Bi(0001) bonded to BaF2(111) / ML-r2SCAN+rVV10 (remark: this method failed a lab check) / work of separation 0.21 J/m^2
Cu3Au(111) on B2O3(01−11) (trigonal boria structure) / ML-r2SCAN+rVV10 (remark: this method failed a lab check) / work of separation 0.34 J/m^2
Pb(001) on OsO2(110) (rutile structure) / ML-r2SCAN+rVV10 (remark: this method failed a lab check) / work of separation 1.52 J/m^2
Au(001) bonded to Ti2N(101) / ML-r2SCAN+rVV10 (remark: this method failed a lab check) / work of separation 3.22 J/m^2
CuZn(110) on SrF2(111) (fluorite structure) / ML-r2SCAN+rVV10 (remark: this method failed a lab check) / work of separation 0.40 J/m^2
Tl(0001) on NaTaO3(120) (orthorhombic perovskite structure) / ML-r2SCAN+rVV10 (remark: this method failed a lab check) / work of separation 0.31 J/m^2
Ni(001) bonded to LaOBr(001) / ML-r2SCAN+rVV10 (remark: this method failed a lab check) / work of separation 0.66 J/m^2
Ti(0001) bonded to Pb-terminated PbTiO3(100) / ML-r2SCAN+rVV10 (remark: this method failed a lab check) / work of separation 1.98 J/m^2
TiAl(101) on CaF2(110) (fluorite structure) / ML-r2SCAN+rVV10 (remark: this method failed a lab check) / work of separation 0.70 J/m^2
Rh(111) bonded to Ti-terminated Ti2AlN(0001) / ML-r2SCAN+rVV10 (remark: this method failed a lab check) / work of separation 6.41 J/m^2
Mo(110) on NaTaO3(120) (orthorhombic perovskite structure) / ML-r2SCAN+rVV10 (remark: this method failed a lab check) / work of separation 1.61 J/m^2
Al(111) on Sr-ended SrZrO3(101) (orthorhombic perovskite structure) / ML-r2SCAN+rVV10 (remark: this method failed a lab check) / work of separation 1.08 J/m^2
CoAl(110) bonded to WB(110) / ML-r2SCAN+rVV10 (remark: this method failed a lab check) / work of separation 3.82 J/m^2
TiAl(101) bonded to Mo2C(110) / ML-r2SCAN+rVV10 (remark: this method failed a lab check) / work of separation 4.21 J/m^2
AgMg(110) on BeAl2O4(100) (olivine structure) / ML-r2SCAN+rVV10 (remark: this method failed a lab check) / work of separation 1.68 J/m^2
Pd(111) bonded to TaB(111) / ML-r2SCAN+rVV10 (remark: this method failed a lab check) / work of separation 4.68 J/m^2
Ir(111) on KTaO3(110) (cubic perovskite structure) / ML-r2SCAN+rVV10 (remark: this method failed a lab check) / work of separation 0.96 J/m^2
Zn(0001) bonded to diamond-structured C(111) / ML-r2SCAN+rVV10 (remark: this method failed a lab check) / work of separation 0.62 J/m^2
Os(0001) bonded to Mo-terminated MoB2(0001) / ML-r2SCAN+rVV10 (remark: this method failed a lab check) / work of separation 5.97 J/m^2
Cu(001) bonded to CaF2(110) / ML-r2SCAN+rVV10 (remark: this method failed a lab check) / work of separation 0.53 J/m^2
Ir(111) bonded to TiC(001) / ML-r2SCAN+rVV10 (remark: this method failed a lab check) / work of separation 3.60 J/m^2
Pd(001) bonded to Mo-terminated MoC(0001) / ML-r2SCAN+rVV10 (remark: this method failed a lab check) / work of separation 5.14 J/m^2
Ag(111) on Sr-ended SrMoO3(001) (cubic perovskite structure) / ML-r2SCAN+rVV10 (remark: this method failed a lab check) / work of separation 1.09 J/m^2
Sb(0001) bonded to MgGa2O4(001) / ML-r2SCAN+rVV10 (remark: this method failed a lab check) / work of separation 0.36 J/m^2
CuAu(101) on TaN(110) (rock salt structure) / ML-r2SCAN+rVV10 (remark: this method failed a lab check) / work of separation 3.05 J/m^2
Al(111) on PbO(001) (litharge structure) / ML-r2SCAN+rVV10 (remark: this method failed a lab check) / work of separation 0.41 J/m^2
Sc(0001) bonded to YF3(010) / ML-r2SCAN+rVV10 (remark: this method failed a lab check) / work of separation 0.93 J/m^2
Al3Sc(111) bonded to ZnTiO3(10−14) / ML-r2SCAN+rVV10 (remark: this method failed a lab check) / work of separation 1.49 J/m^2
Fe(110) bonded to polar orthorhombic hafnia-structured ZrO2(110) / ML-r2SCAN+rVV10 (remark: this method failed a lab check) / work of separation 1.94 J/m^2
Pt(001) bonded to Mo2C(101) / ML-r2SCAN+rVV10 (remark: this method failed a lab check) / work of separation 4.55 J/m^2
Pt(001) bonded to YTaO4(−111) / ML-r2SCAN+rVV10 (remark: this method failed a lab check) / work of separation 1.14 J/m^2
Rh(111) bonded to Al2SiO5(001) / ML-r2SCAN+rVV10 (remark: this method failed a lab check) / work of separation 1.07 J/m^2